About these data: all values are estimated by a machine-learned model of the named method and are neither calculated nor measured. Some random noise has been added.

What does ML-hybrid DFT (HSE06) give for the pair binding energy (neutral defects, isolated defects minus complex) of the complex formed by Al in an interstitial position and F in an interstitial position in α-tin monoxide? 0.80 eV.
We consider the complex formed by substitutional N on the O site and substitutional Si on the O site in ceria (CeO2), for which the ML-hybrid DFT (HSE06) complex binding energy (neutral pair from neutral constituents, energy released on pairing) is 0.0 eV.
For an interface between Zr$_{5}$Si$_{3}$ (Mn5Si3 type) and Si(111) containing Se on the Si sublattice (remark: an idealized interface), the best-site segregation energy expected from ML-DFT (r2SCAN) is -2.3 eV.
In this work, the relaxed work of separation (cost per unit area of detaching the film, with the impurity on the more favourable face) for Ta(110) in contact with YAlO$_{3}$(100) across an interface containing 1.4e15 B atoms per square centimetre (remark: this method failed a lab check: a work of adhesion's change between two substrates) at the ML-r2SCAN+rVV10 level is 1.5 J/m².
[ML-DFT (r2SCAN)] The interface segregation energy (lowest-energy interface site minus semiconductor bulk site) for an interface between Nb and Si(001) containing one Bi atom in place of a host Si atom (remark: an idealized interface) is -1.3 eV.
Estimated E_b for neutral pair from neutral constituents (> 0 is attractive) for a pair made of substitutional O on the As site and substitutional Ni on the Ga site in CuAu-I ordered In₀.₅Ga₀.₅As (an ordered alloy) (ML-hybrid DFT (HSE06)): about 0.6 eV.
As for a F–Ti defect pair (F_i–Ti_i) in Ge (germanium), the binding energy of the complex (energy cost of separating the pair) for neutral defects with ML-hybrid DFT (HSE06) comes out at 1.4 eV.
The ML-hybrid DFT (HSE06) number for the binding energy (neutral defects, isolated defects minus complex) of the Va_O-Fe_In complex in ZnGaInO4 (P2/m, modeled as an ordered alloy) is about 0.6 eV.
The dopant segregation energy (positive if the dopant prefers the semiconductor interior to every interface site) that ML-DFT (r2SCAN) assigns to an interface between Pb and Si(001) containing a single vanadium interstitial (remark: an idealized interface) is -0.66 eV.
For a system consisting of substitutional In adjacent to substitutional F (In_Ge–F_Ge) in Ge, the ML-hybrid DFT (HSE06) binding energy (isolated defects minus complex) for neutral defects is 1.43 eV.
Here the pair binding energy (neutral pair from neutral constituents, > 0 is attractive) for a sodium–palladium defect pair (Na_i–Pd_i) in gallium arsenide is given by ML-hybrid DFT (HSE06) as 1.69 eV.
The table lists the ML-DFT (r2SCAN) interfacial segregation energy (energy at the preferred interface site, taking the semiconductor interior as zero) for TiAl$_{2}$ on Si(001) with interstitial Mo at the interface (remark: an idealized interface) as -2.0 eV.
For Bi(0001) on Sc$_{2}$O$_{3}$(110) with N at a dose of 2.9e14 cm^-2 trapped beneath the film (remark: this method failed a lab check: a work of adhesion's change between two substrates), we find the ML-r2SCAN+rVV10 interfacial work of separation to be 0.2 J/m².
